ML estimates for real and hypothetical materials:

1. Ti3Pt3Ni2 [Immm]: ML-r²SCAN v<sub>t</sub> 2.4 km/s